Surrogate-model predictions

| crystal | system | theory | E_b (positive if bound) for Fe_Hf^+ + Lu_Hf^0 ⇌ (Fe_Hf–Lu_Hf)^+ [eV] |
|---|---|---|---|
| monoclinic hafnium(IV) oxide | Fe_Hf-Lu_Hf | surrogate HSE06 | 0.4 |